Estimates for ideal, clean interfaces

{"formula": "cubic RbBr(100)/tetragonal Cu₂ZnGeS₄(001)", "xc": "surrogate r²SCAN+rVV10", "W_sep [J/m²]": 0.32}
{"formula": "trigonal Ti₃O(0001)/cubic MgPd(111)", "xc": "surrogate r²SCAN+rVV10", "W_sep [J/m²]": 3.66}